# Approximate values from a learned model for possibly hypothetical materials (not simulated directly)

Calculations on In3Mo2P5 [P3] with ML-r²SCAN yield an estimated band gap Eg of 0.00 eV.